Estimated by a model fitted to DFT

According to estimated r²SCAN+rVV10, FeSi(110) covered by hexagonal C(0001) (remark: this method failed a lab check: work of separation) has a work of interfacial separation of 0.3 J/m². At the estimated r²SCAN+rVV10 level, Cu2CdSiS4(010) covered by FeNi(101) (remark: this method failed a lab check: work of separation) shows a work of interfacial separation of 1.3 J/m². According to estimated r²SCAN+rVV10, Pm-3m Cu3Au(111) on Pbcn Mo2C(010) has a work of interfacial separation of 3.6 J/m². At the estimated r²SCAN+rVV10 level, tetragonal HfO2(100) covered by HfSiS(001) (remark: this method failed a lab check: work of separation) shows a work of interfacial separation of 0.9 J/m². At the estimated r²SCAN+rVV10 level, RbLaO2(10-14) covered by ZrB2(0001) (remark: this method failed a lab check: work of separation) shows a work of interfacial separation of 0.8 J/m². At the estimated r²SCAN+rVV10 level, Sc5Si3(0001) covered by Nb2GaC(0001) shows a work of interfacial separation of 4.2 J/m². According to estimated r²SCAN+rVV10, RbYS2(11-20) covered by V2AlC(0001) (remark: this method failed a lab check: work of separation) has a work of interfacial separation of 1.7 J/m². According to estimated r²SCAN+rVV10, TaSe3(10-2) covered by Co2MnGe(110) has a work of interfacial separation of 1.3 J/m². According to estimated r²SCAN+rVV10, trigonal GeO2(10-10) covered by Sr3P4(010) has a work of interfacial separation of 2.1 J/m². According to estimated r²SCAN+rVV10, BeS(100) covered by NbSi2(10-10) (remark: this method failed a lab check: work of separation) has a work of interfacial separation of 1.8 J/m². At the estimated r²SCAN+rVV10 level, Rh2S3(001) covered by CsBr(110) shows a work of interfacial separation of 0.6 J/m². At the estimated r²SCAN+rVV10 level, Ag2SO4(001) covered by TbHg(111) (remark: this method failed a lab check: work of separation) shows a work of interfacial separation of 2.6 J/m². At the estimated r²SCAN+rVV10 level, Ni(111) on HfSi(210) (FeB structure) (remark: this method has passed no lab check, and failed one on pairs that react) shows a work of separation (WoS) of 4 J/m². At the estimated r²SCAN+rVV10 level, Sb2Se3(100) covered by NdSF(001) shows a work of interfacial separation of 0.3 J/m². According to estimated r²SCAN+rVV10, Fd-3m LaRu2(111) on P4/mmm CoPt(101) has a work of interfacial separation of 3.4 J/m². At the estimated r²SCAN+rVV10 level, Ag2ZnSiS4(010) covered by TiC(100) (remark: this method failed a lab check: work of separation) shows a work of interfacial separation of 0.9 J/m². According to estimated r²SCAN+rVV10, Cu(111) covered by MoP(10-10) has a work of interfacial separation of 3 J/m². At the estimated r²SCAN+rVV10 level, BaAg2(112) covered by Cu2SnTe3(010) shows a work of interfacial separation of 1.4 J/m². According to estimated r²SCAN+rVV10, Pnma ZrGe(001) on Pbcn MgTe2O5(010) (remark: this method failed a lab check: work of separation) has a work of interfacial separation of 1.1 J/m². According to estimated r²SCAN+rVV10, Pm-3m YbHg(110) on Pnma ScAlO3(100) (remark: this method failed a lab check: work of separation) has a work of interfacial separation of 1.6 J/m². At the estimated r²SCAN+rVV10 level, NbO(110) covered by NiSi(001) shows a work of interfacial separation of 2.3 J/m². At the estimated r²SCAN+rVV10 level, NiB(110) covered by Ti3AlN(111) shows a work of interfacial separation of 4.4 J/m². According to estimated r²SCAN+rVV10, YCuS2(100) covered by InTe(100) (remark: this method failed a lab check: work of separation) has a work of interfacial separation of 0.5 J/m². According to estimated r²SCAN+rVV10, In(101) covered by Al(110) has a work of interfacial separation of 1.3 J/m².